Machine-learning estimates, not calculations

Task: estimate the estimated r2SCAN+rVV10 result for the orthorhombic RuB₂ (100)/cubic HfB₁₂ (111) interface.
Answer: work of interfacial separation 4.68 J/m²

Task: estimate the estimated r2SCAN+rVV10 result for the trirutile-type MgTa₂O₆ (100)/anti-K2NiF4-type Ca₄P₂O (001) interface.
Answer: work of interfacial separation 1.19 J/m²

Task: estimate the estimated r2SCAN+rVV10 result for Fm-3m Al(111) on C2/c LaNbO4(110) (remark: this method failed a lab check: work of separation).
Answer: work of interfacial separation 0.83 J/m²

Task: estimate the estimated r2SCAN+rVV10 result for the cubic HfRu (111)/tetragonal Sr₂ZnN₂ (001) interface (remark: this method failed a lab check: work of separation).
Answer: work of interfacial separation 2.21 J/m²

Task: estimate the estimated r2SCAN+rVV10 result for the tetragonal SrGa₄ (112)/orthorhombic Zn₂SnO₄ (001) [spinel (100)] interface (remark: this method failed a lab check: work of separation).
Answer: work of interfacial separation 1.79 J/m²

Task: estimate the estimated r2SCAN+rVV10 result for the CsCl-type YAg (110)/tetragonal Nb₅Si₃ (110) interface.
Answer: work of interfacial separation 2.92 J/m²

Q: What does estimated r2SCAN+rVV10 give for the rhombohedral CdCN₂ (011̄2)/orthorhombic Ge₂ON₂ (110) interface?
A: The work of interfacial separation is 1.34 J/m².

Q: What does estimated r2SCAN+rVV10 give for the full-Heusler Co₂FeAl (100)/tetragonal TaAs (001) interface?
A: The work of interfacial separation is 4.82 J/m².

Task: estimate the estimated r2SCAN+rVV10 result for P63/mmc Ru(0001) on Fm-3m NaI(110) (remark: this method failed a lab check: work of separation).
Answer: work of interfacial separation 0.77 J/m²

Task: estimate the estimated r2SCAN+rVV10 result for the B2 YbIn (110)/orthorhombic Nb₂C (201) interface.
Answer: work of interfacial separation 2.86 J/m²

Task: estimate the estimated r2SCAN+rVV10 result for the body-centered cubic Li (110)/zircon TbVO₄ (110) interface (remark: this method failed a lab check: work of separation).
Answer: work of interfacial separation 1.69 J/m²

Q: What does estimated r2SCAN+rVV10 give for P6/mmm ScB2(0001) on I4/mcm Mo2B(101)?
A: The work of interfacial separation is 5.73 J/m².

Q: What does estimated r2SCAN+rVV10 give for Im-3m Ra(110) on Im-3m W(110)?
A: The work of interfacial separation is 1.92 J/m².

Q: What does estimated r2SCAN+rVV10 give for the orthorhombic ScSi (010)/L12-ordered CuAu₃ (110) interface?
A: The work of interfacial separation is 3.11 J/m².

Q: What does estimated r2SCAN+rVV10 give for the delafossite PtCoO₂ (0001)/hexagonal AuSn (0001) interface?
A: The work of interfacial separation is 3.82 J/m².

Q: What does estimated r2SCAN+rVV10 give for the tetragonal ZrS (001)/hexagonal Sr (101̄0) interface?
A: The work of interfacial separation is 0.97 J/m².

Task: estimate the estimated r2SCAN+rVV10 result for the orthorhombic Y₃Ge₅ (001)/orthorhombic CoAsS (010) interface (remark: this method failed a lab check: work of separation).
Answer: work of interfacial separation 1.36 J/m²

Q: What does estimated r2SCAN+rVV10 give for the cubic ZrB₁₂ (100)/cubic GaP (100) interface (remark: this method failed a lab check: work of separation)?
A: The work of interfacial separation is 2.7 J/m².

Q: What does estimated r2SCAN+rVV10 give for the inverse perovskite Ti₃InN (110)/cubic PbTe (110) interface (remark: this method failed a lab check: work of separation)?
A: The work of interfacial separation is 1.9 J/m².

Q: What does estimated r2SCAN+rVV10 give for the fcc Cu (100)/tetragonal Ta₂Si (101) interface?
A: The work of interfacial separation is 3.91 J/m².

Q: What does estimated r2SCAN+rVV10 give for the cubic LaPd₃ (100)/hexagonal YSF (101̄0) interface (remark: this method failed a lab check: work of separation)?
A: The work of interfacial separation is 0.93 J/m².

Q: What does estimated r2SCAN+rVV10 give for the tetragonal TaO₂ (110)/tetragonal PbTiO₃ (100) interface (remark: this method failed a lab check: work of separation)?
A: The work of interfacial separation is 1.8 J/m².

Q: What does estimated r2SCAN+rVV10 give for the tetragonal Nb₅Se₄ (110)/tetragonal SrO₂ (001) interface (remark: this method failed a lab check: work of separation)?
A: The work of interfacial separation is 2.23 J/m².

Task: estimate the estimated r2SCAN+rVV10 result for the NaCl-type ThSe (100)/L12 Ni₃Si (100) interface.
Answer: work of interfacial separation 3.04 J/m²